{"formula": "amorphous 54TeO2-46SiO2 (mol%)", "xc": "ML-r2SCAN+rVV10", "remark": "a learned potential made the glass", "density ρ [g/cm^3]": 4.25}
{"formula": "amorphous Ta0.48Ti0.35Bi0.17O2.16", "xc": "ML-r2SCAN+rVV10", "remark": "a learned potential made the glass", "density ρ [g/cm^3]": 6.86}
{"formula": "amorphous Se0.48Ge0.36Te0.16", "xc": "ML-r2SCAN+rVV10", "remark": "a learned potential made the glass", "density ρ [g/cm^3]": 4.59}
{"formula": "amorphous Nb0.81Si0.19O2.41", "xc": "ML-r2SCAN+rVV10", "remark": "a learned potential made the glass", "density ρ [g/cm^3]": 3.76}
{"formula": "amorphous Si67B20P8Zr5", "xc": "ML-DFT (r2SCAN)", "remark": "a learned potential made the glass", "density ρ [g/cm^3]": 4.01}
{"formula": "amorphous Ti56C44 oxide", "xc": "ML-r2SCAN+rVV10", "remark": "a learned potential made the glass", "density ρ [g/cm^3]": 3.34}
{"formula": "amorphous S63Zn22Nb15 oxide", "xc": "ML-r2SCAN+rVV10", "remark": "a learned potential made the glass", "density ρ [g/cm^3]": 3.47}
{"formula": "amorphous 70.9La2O3-29.1SiO2 (mol%)", "xc": "ML-r2SCAN+rVV10", "remark": "a learned potential made the glass", "density ρ [g/cm^3]": 5.82}
{"formula": "amorphous silicon boron oxynitride (B/(Si+B) = 0.26, N/(N+O) = 0.05)", "xc": "ML-r2SCAN+rVV10", "remark": "a learned potential made the glass", "density ρ [g/cm^3]": 2.14}
{"formula": "amorphous Se0.69Ge0.19Sb0.12", "xc": "ML-r2SCAN+rVV10", "remark": "a learned potential made the glass", "density ρ [g/cm^3]": 4.46}
{"formula": "amorphous Sn67Al15Ga11Zr7 oxide", "xc": "ML-r2SCAN+rVV10", "remark": "a learned potential made the glass", "density ρ [g/cm^3]": 6.03}
{"formula": "amorphous aluminum silicon yttrium boron oxynitride (Si/(Al+Si+Y+B) = 0.16, Y/(Al+Si+Y+B) = 0.14, B/(Al+Si+Y+B) = 0.06, N/(N+O) = 0.5)", "xc": "ML-r2SCAN+rVV10", "remark": "a learned potential made the glass", "density ρ [g/cm^3]": 3.39}
{"formula": "amorphous Ti0.61La0.32Hf0.07O1.84", "xc": "ML-r2SCAN+rVV10", "remark": "a learned potential made the glass", "density ρ [g/cm^3]": 5.24}
{"formula": "amorphous Ti59Zn25Nb16 oxide", "xc": "ML-r2SCAN+rVV10", "remark": "a learned potential made the glass", "density ρ [g/cm^3]": 4.43}
{"formula": "amorphous Y61Al24Zr15 oxide", "xc": "ML-r2SCAN+rVV10", "remark": "a learned potential made the glass", "density ρ [g/cm^3]": 4.82}
{"formula": "amorphous Zr67Ta14Si14Pb5 oxide", "xc": "ML-r2SCAN+rVV10", "remark": "a learned potential made the glass", "density ρ [g/cm^3]": 5.63}